These calculated values have been blurred a little, so none is exact.

At the approximate r2SCAN level, the ΔG_seg (bulk → GB) for Cd dissolved in Pd at 650 K is -0.07 eV.
In this work, the ΔG_seg (bulk → GB) for Tc in Ti at 850 K at the approximate r2SCAN level is -0.76 eV.
The entry for S dissolved in Ti at 600 K records the approximate r2SCAN ΔG_seg (bulk → GB) as about -0.12 eV.
The approximate r2SCAN value of the ΔG_seg (bulk → GB) for Ga dissolved in Pt at 800 K is -0.36 eV.
Entry for O dissolved in Rh at 500 K: approximate r2SCAN ΔG_seg (bulk → GB) = about -1.12 eV.
Our approximate r2SCAN estimate of the ΔG_seg (bulk → GB) for Mo dissolved in Pt at 700 K is about 0.01 eV.
For Tl dissolved in Ta at 750 K, we find the approximate r2SCAN ΔG_seg (bulk → GB) to be -0.38 eV.
Evaluating the ΔG_seg (bulk → GB) for vanadium dissolved in Mo at 500 K with approximate r2SCAN gives -0.1 eV.
For the ΔG_seg (bulk → GB) for Zn dissolved in Ti at 750 K, the approximate r2SCAN value is about -0.43 eV.
